Estimates for ideal, clean interfaces

Fm-3m Ir (110)/I4/mmm WSi2 (110) junction | ML-predicted r2SCAN+rVV10 | work of separation 5.28 J/m²
I-42d ZnSnP2 (110)/R-3m KHoS2 (10-14) junction | ML-predicted r2SCAN+rVV10 | work of separation 0.6 J/m²
C2/c Pd5B2 (100)/Cmmm Ta5B6 (010) junction | ML-predicted r2SCAN+rVV10 | work of separation 4.19 J/m²
F-43m AlAs(111)B on P4mm BaTiO3(100) | ML-predicted r2SCAN+rVV10 | work of separation 1.87 J/m²